Surrogate-model predictions

At the ML-predicted r2SCAN+rVV10 level, WC-type ZrTe (10-10) grown on α-CdP2 (110) (remark: this method failed a lab check: work of separation) shows a work per unit area to separate the interface into two free surfaces of 0.41 J/m2.
According to ML-predicted r2SCAN+rVV10, Immm Ti3B4(001) on Fm-3m Ag(110) has a work per unit area to separate the interface into two free surfaces of 2.29 J/m2.
According to ML-predicted r2SCAN+rVV10, tetragonal Zr5Te4 (100) grown on cubic Sc3InN (110) has a work per unit area to separate the interface into two free surfaces of 1.02 J/m2.
At the ML-predicted r2SCAN+rVV10 level, I4/m Ti5Te4(100) on Pm-3m LuMg(110) shows a work per unit area to separate the interface into two free surfaces of 1.23 J/m2.
According to ML-predicted r2SCAN+rVV10, Pm-3m SrHg(100) on R3m KBrO3(11-20) (remark: this method failed a lab check: work of separation) has a work per unit area to separate the interface into two free surfaces of 4.26 J/m2.
According to ML-predicted r2SCAN+rVV10, rhombohedral KPrS2 (0001) grown on monoclinic Bi2Se3O10 (100) has a work per unit area to separate the interface into two free surfaces of 0.65 J/m2.
At the ML-predicted r2SCAN+rVV10 level, hexagonal Cd (10-11) grown on cubic BaS (100) (remark: this method failed a lab check: work of separation) shows a work per unit area to separate the interface into two free surfaces of 0.64 J/m2.
At the ML-predicted r2SCAN+rVV10 level, cubic Ar (100) grown on orthorhombic BaSiN2 (010) shows a work per unit area to separate the interface into two free surfaces of 0.18 J/m2.
According to ML-predicted r2SCAN+rVV10, hexagonal AuSn (0001) grown on orthorhombic ScGe (001) has a work per unit area to separate the interface into two free surfaces of 2.14 J/m2.
At the ML-predicted r2SCAN+rVV10 level, Fd-3m SrPd2(111) on Fm-3m Pd(111) shows a work per unit area to separate the interface into two free surfaces of 2.66 J/m2.
According to ML-predicted r2SCAN+rVV10, Chevrel-phase Mo3Te4 (10-11) grown on cubic RbBr (110) (remark: this method failed a lab check: work of separation) has a work per unit area to separate the interface into two free surfaces of 0.39 J/m2.
According to ML-predicted r2SCAN+rVV10, a Cu3Au (111)/C-terminated ζ-Fe2N-type W2C (110) stack (remark: this method has passed no lab check, and failed one on pairs that react) has a reversible work per unit area to separate the interface into two free surfaces of 2.69 J/m2.
According to ML-predicted r2SCAN+rVV10, orthorhombic BaAg2 (011) grown on cubic LaMg2 (100) has a work per unit area to separate the interface into two free surfaces of 1.23 J/m2.
According to ML-predicted r2SCAN+rVV10, B2 TiRe (110) grown on tetragonal Sn (110) has a work per unit area to separate the interface into two free surfaces of 3.11 J/m2.
According to ML-predicted r2SCAN+rVV10, Heusler Co2FeSi (111) grown on hexagonal Ti (0001) has a work per unit area to separate the interface into two free surfaces of 5.34 J/m2.
At the ML-predicted r2SCAN+rVV10 level, tetragonal Bi2O2Se (112) grown on tetragonal Ag2BaGeS4 (100) shows a work per unit area to separate the interface into two free surfaces of 0.41 J/m2.
According to ML-predicted r2SCAN+rVV10, cubic TiIr3 (110) grown on half-Heusler HoAuSn (110) (remark: this method failed a lab check: work of separation) has a work per unit area to separate the interface into two free surfaces of 3.73 J/m2.
At the ML-predicted r2SCAN+rVV10 level, cubic BaS (100) grown on orthorhombic antiperovskite Sr3SiO (010) shows a work per unit area to separate the interface into two free surfaces of 0.61 J/m2.
At the ML-predicted r2SCAN+rVV10 level, Fm-3m ScS(100) on R3m GeTe(11-20) (remark: this method failed a lab check: work of separation) shows a work per unit area to separate the interface into two free surfaces of 0.66 J/m2.
At the ML-predicted r2SCAN+rVV10 level, cubic Mo3Ga (100) grown on TaN (11-20) [P-6m2] shows a work per unit area to separate the interface into two free surfaces of 4.96 J/m2.
According to ML-predicted r2SCAN+rVV10, orthorhombic W2C (111) grown on rock-salt TbN (100) (remark: this method failed a lab check: work of separation) has a work per unit area to separate the interface into two free surfaces of 3.18 J/m2.
According to ML-predicted r2SCAN+rVV10, tetragonal Mo2B (001) grown on monoclinic Bi2O3 (10-1) (remark: this method failed a lab check: work of separation) has a work per unit area to separate the interface into two free surfaces of 1.76 J/m2.
According to ML-predicted r2SCAN+rVV10, tetragonal Ba2Nb5O9 (001) grown on cubic V3Si (100) has a work per unit area to separate the interface into two free surfaces of 2.15 J/m2.
According to ML-predicted r2SCAN+rVV10, tetragonal YPO4 (110) grown on cubic BaZrO3 (100) has a work per unit area to separate the interface into two free surfaces of 1.1 J/m2.
At the ML-predicted r2SCAN+rVV10 level, tetragonal TiAl (001) grown on cubic RbAu (110) (remark: this method failed a lab check: work of separation) shows a work per unit area to separate the interface into two free surfaces of 1.74 J/m2.
According to ML-predicted r2SCAN+rVV10, Pm-3m TbHg(100) on Pm-3m AuZn(111) has a work per unit area to separate the interface into two free surfaces of 2.87 J/m2.
According to ML-predicted r2SCAN+rVV10, B2 TiRe (110) grown on cubic ZnS (110) (remark: this method failed a lab check: work of separation) has a work per unit area to separate the interface into two free surfaces of 2.61 J/m2.
At the ML-predicted r2SCAN+rVV10 level, MoSi2-type TaNi2 (110) grown on tetragonal Dy2O2Te (101) (remark: this method failed a lab check: work of separation) shows a work per unit area to separate the interface into two free surfaces of 1.85 J/m2.
According to ML-predicted r2SCAN+rVV10, Pm-3n Mo3Ga(110) on P4/mbm Nb3Si2(110) has a work per unit area to separate the interface into two free surfaces of 5.28 J/m2.
At the ML-predicted r2SCAN+rVV10 level, cubic antiperovskite Ca3PN (100) grown on hexagonal BaNiO3 (11-20) shows a work per unit area to separate the interface into two free surfaces of 1.76 J/m2.
According to ML-predicted r2SCAN+rVV10, Fdd2 Y3Ge5(011) on Pm-3m KMgF3(100) (remark: this method failed a lab check: work of separation) has a work per unit area to separate the interface into two free surfaces of 0.92 J/m2.
At the ML-predicted r2SCAN+rVV10 level, CsCl-type NdZn (110) grown on orthorhombic P (010) (remark: this method failed a lab check: work of separation) shows a work per unit area to separate the interface into two free surfaces of 1.73 J/m2.